Estimates only: a machine-learned model predicted what each named method would give, and no value below is a calculation or measurement. Some random noise has been added.

Within the surrogate HSE06 approximation, the interstitial binding energy (relative to the existing neutral cluster and a distant neutral interstitial, positive if bound) for the W interstitial added to a monovacancy with three B substituted in its first shell in germanium takes the value 5.1 eV.
Surrogate HSE06 puts the pair dissociation energy (energy needed to split the neutral pair into isolated neutral defects) for a defect pair in germanium with the Ni_i defect next to the C interstitial at 1.4 eV.
Estimated interstitial-to-cluster binding energy for the Mo interstitial added to the Ge4V cluster in silicon (remark: all defects neutral) (surrogate HSE06): 2.41 eV.
Entry for an extra vanadium atom between lattice sites next to one B atom in place of a host Ge atom in SiGe (F-43m): surrogate HSE06 pair stabilization energy (energy saved by combining two neutral defects into a neutral complex) = about 1.39 eV.
Method: surrogate HSE06; property: interstitial trapping energy; structure: a single Li interstitial added to a vacancy whose nearest neighbours include one C in Si (Fd-3m) (remark: all defects neutral); value: about 2.2 eV.
